## CuFeIBr3 in P1
ML-r2SCAN+U+rVV10 results
remark: without LO-TO splitting
highest Γ-point phonon frequency: 272 cm⁻¹

## MnCu3SiSe5 in P-31m
ML-r2SCAN+rVV10 results
remark: without LO-TO splitting
highest Γ-point phonon frequency: 367 cm⁻¹

## Hg3SrTb2Ta2O12 in P2_1/m
ML-r²SCAN results
remark: without LO-TO splitting
highest Γ-point phonon frequency: 811 cm⁻¹

## SbPd37W3 in P6_3/mmc
ML-r²SCAN results
remark: without LO-TO splitting
highest Γ-point phonon frequency: 242 cm⁻¹

## In3SnBi2O12 in P2/c
ML-r²SCAN results
remark: without LO-TO splitting
highest Γ-point phonon frequency: 695 cm⁻¹

## Hf2Cd15Ir3O30 in R3
ML-r²SCAN results
remark: without LO-TO splitting
highest Γ-point phonon frequency: 717 cm⁻¹

## Bi5RhTe4 in R-3m
ML-r²SCAN results
remark: without LO-TO splitting
highest Γ-point phonon frequency: 164 cm⁻¹

## FrScSe2 in R-3m
ML-r²SCAN results
remark: without LO-TO splitting
highest Γ-point phonon frequency: 253 cm⁻¹

## Ba6Sc2CoPt3O18 in P23
ML-r²SCAN results
remark: without LO-TO splitting
highest Γ-point phonon frequency: 719 cm⁻¹

## Ga2SiH6 in Pnnm
ML-r²SCAN results
remark: without LO-TO splitting
highest Γ-point phonon frequency: 2246 cm⁻¹

## PoP2H12PbC2Br6 in P-1
ML-r2SCAN+rVV10 results
remark: without LO-TO splitting
highest Γ-point phonon frequency: 3034 cm⁻¹

## Al2HfO5 in Cmcm
ML-PBE0 results
remark: without LO-TO splitting
highest Γ-point phonon frequency: 879 cm⁻¹

## K2Ba6Al2TeO13 in Pnma
ML-r²SCAN results
remark: without LO-TO splitting
highest Γ-point phonon frequency: 824 cm⁻¹

## Sr3Sb2Te2S4 in R-3m
ML-r2SCAN+rVV10 results
remark: without LO-TO splitting
highest Γ-point phonon frequency: 276 cm⁻¹

## Mg2Sb2SeS4 in C2/c
ML-r²SCAN results
remark: without LO-TO splitting
highest Γ-point phonon frequency: 333 cm⁻¹

## MnTl3Cr4Ag8Se14 in P4/mmm
ML-r²SCAN results
remark: without LO-TO splitting
highest Γ-point phonon frequency: 279 cm⁻¹

## scheelite-type rubidium perrhenate
ML-PBE0 results
remark: without LO-TO splitting
highest Γ-point phonon frequency: 1013 cm⁻¹

## CdZnS2 in R3m
ML-r2SCAN+rVV10 results
remark: without LO-TO splitting
highest Γ-point phonon frequency: 319 cm⁻¹

## Ag2HgSiSe3S in P1
ML-r²SCAN results
remark: without LO-TO splitting
highest Γ-point phonon frequency: 490 cm⁻¹

## Zn2FeHf3O8 in R-3m
ML-r2SCAN+U results
remark: without LO-TO splitting
highest Γ-point phonon frequency: 657 cm⁻¹

## Y2S3 in Pbcn
ML-r²SCAN results
remark: without LO-TO splitting
highest Γ-point phonon frequency: 344 cm⁻¹

## Ti2N2O in P6_3/mmc
ML-r2SCANh results
remark: without LO-TO splitting
highest Γ-point phonon frequency: 796 cm⁻¹

## MgAl2Te4 in I-4
ML-r²SCAN results
remark: without LO-TO splitting
highest Γ-point phonon frequency: 331 cm⁻¹

## Zn2Fe2NiF12 in P3121
ML-r2SCAN+U results
remark: without LO-TO splitting
highest Γ-point phonon frequency: 601 cm⁻¹